crystal  symmetry  system  method  result
CdMgSeS(11-20)  P3m1, #156  from the bulk band edges  ML-r²SCAN  E_vac − E_VBM 6.2 eV
Ru  P63/mmc  dilute Nb solute  ML-r²SCAN  impurity solution energy relative to its pure element -0.6 eV